Machine-learning estimates, not calculations

{"formula": "monoclinic InGaZnO4", "sg": "P2/m, No. 10", "case": "O antisite on the In site complexed with P at the Ga position, atomically ordered alloy", "xc": "ML-HSE06 hybrid DFT", "binding energy of the complex (> 0 is attractive) for (O_In–P_Ga)^{+2} from O_In^{0} + P_Ga^{+2} [eV]": 0.52}
{"formula": "monoclinic ordered Hf0.5Zr0.5O2", "sg": "Pc, No. 7", "case": "Sr at the Hf position complexed with Ta at the Zr position, atomically ordered alloy", "xc": "ML-estimated HSE06 hybrid DFT", "remark": "shallow levels aren't counted", "transition level (−3/−5) above Ev [eV]": 5.48}
{"formula": "sinoite (Si2N2O)", "case": "Cd at the Si position complexed with Sn at the Si position", "xc": "surrogate HSE06 hybrid DFT", "binding energy of the complex (> 0 is attractive) for EF at the CBM [eV]": -1.59}
{"formula": "anatase TiO2", "sg": "I41/amd, No. 141", "case": "Hf at the Ti position complexed with Mo at the Ti position", "xc": "ML-predicted HSE06 hybrid DFT", "remark": "shallow levels aren't counted", "donor level (+1/0) above Ev [eV]": 3.35}
{"formula": "rock-salt MgO", "case": "Fe hopping between interstitial positions, charge state +1", "xc": "ML-HSE06 hybrid DFT", "migration barrier [eV]": 0.22}
{"formula": "SnO2", "sg": "P42/mnm", "case": "Ga migration by the interstitial mechanism, rutile, charge +1", "xc": "ML-r2SCAN meta-GGA", "migration barrier [eV]": 0.66}
{"formula": "baddeleyite-type HfO2", "case": "Al at the Hf position complexed with Lu at the Hf position", "xc": "ML-estimated HSE06 hybrid DFT", "binding energy of the complex (> 0 is attractive) for neutral defects [eV]": 1.52}
{"formula": "zinc-blende InP", "case": "As at the In position complexed with interstitial K", "xc": "ML-HSE06 hybrid DFT", "binding energy of the complex (> 0 is attractive) for EF at the VBM [eV]": -0.53}
{"formula": "diamond cubic Si", "sg": "Fd-3m, No. 227", "case": "interstitial Li complexed with interstitial N", "xc": "surrogate HSE06 hybrid DFT", "remark": "shallow levels aren't counted", "donor level (+1/0) above Ev [eV]": 0.17}
{"formula": "zinc-blende AlAs", "case": "Si at the Al position complexed with Sn at the Al position", "xc": "ML-HSE06 hybrid DFT", "binding energy of the complex (> 0 is attractive) for (Si_Al–Sn_Al)^{+1} from Si_Al^{+1} + Sn_Al^{+1} + e⁻ [eV]": -0.21}
{"formula": "monoclinic ZrO2", "case": "Ge at the Zr position complexed with Si at the Zr position", "xc": "ML-HSE06 hybrid DFT", "binding energy of the complex (> 0 is attractive) for (Ge_Zr–Si_Zr)^{+2} from Ge_Zr^{+1} + Si_Zr^{+1} [eV]": 0.43}
{"formula": "tetragonal HfSiO4", "sg": "I41/amd, No. 141", "case": "F at the O position complexed with interstitial K", "xc": "estimated HSE06 hybrid DFT", "binding energy of the complex (> 0 is attractive) for (F_O–K_i)^{+2} from F_O^{+1} + K_i^{+1} [eV]": -0.25}